1. SiPO<sub>x</sub>N<sub>y</sub> glass (Si:P = 71:29, O:N = 27:73): ML-r²SCAN+rVV10 (remark: a learned potential made the glass) average cation CN 4.02
2. SiAlBO<sub>x</sub>N<sub>y</sub> glass (Si:Al:B = 56:23:21, O:N = 69:31): ML-r²SCAN+rVV10 (remark: a learned potential made the glass) average cation CN 3.82
3. Si<sub>0.41</sub>Zr<sub>0.3</sub>Al<sub>0.29</sub>O<sub>1.855</sub> glass: ML-r²SCAN+rVV10 (remark: a learned potential made the glass) average cation CN 4.73
4. LaZrO<sub>x</sub>N<sub>y</sub> glass (La:Zr = 60:40, O:N = 46:54): ML-r²SCAN+rVV10 (remark: a learned potential made the glass) average cation CN 5.63
5. amorphous Al47La38W15 oxide: ML-r²SCAN+rVV10 (remark: a learned potential made the glass) average cation CN 5.59
6. amorphous Al61Si29Fe10 oxynitride with 14% N: ML-r²SCAN+rVV10 (remark: a learned potential made the glass) average cation CN 4.37
7. melt-quenched amorphous IWO (In:W = 66:34): ML-r²SCAN+rVV10 (remark: a learned potential made the glass) average cation CN 5.55
8. amorphous Al47B36Bi17 oxide: ML-r²SCAN+rVV10 (remark: a learned potential made the glass) average cation CN 4.15
9. Mg<sub>0.57</sub>Hf<sub>0.26</sub>Zr<sub>0.17</sub>O<sub>1.43</sub> glass: ML-r²SCAN+rVV10 (remark: a learned potential made the glass) average cation CN 5.49
10. amorphous Lu53B24Si23 oxide: ML-r²SCAN+rVV10 (remark: a learned potential made the glass) average cation CN 5.06
11. Zn<sub>0.49</sub>Si<sub>0.35</sub>Ge<sub>0.16</sub>O<sub>1.51</sub> glass: ML-r²SCAN+rVV10 (remark: a learned potential made the glass) average cation CN 4.16
12. Al<sub>0.82</sub>Ti<sub>0.1</sub>Ta<sub>0.08</sub>O<sub>1.63</sub> glass: ML-r²SCAN+rVV10 (remark: a learned potential made the glass) average cation CN 4.83
13. Ta<sub>0.56</sub>Al<sub>0.31</sub>Y<sub>0.13</sub>O<sub>2.06</sub> glass: ML-r²SCAN+rVV10 (remark: a learned potential made the glass) average cation CN 5.50
14. B<sub>0.47</sub>Si<sub>0.31</sub>P<sub>0.22</sub>O<sub>1.875</sub> glass: ML-r²SCAN+rVV10 (remark: a learned potential made the glass) average cation CN 3.60
15. ZrPO<sub>x</sub>N<sub>y</sub> glass (Zr:P = 89:11, O:N = 65:35): ML-r²SCAN+rVV10 (remark: a learned potential made the glass) average cation CN 5.93
16. amorphous Si72Ca17Mg11 oxynitride with 37% N: ML-r²SCAN+rVV10 (remark: a learned potential made the glass) average cation CN 4.44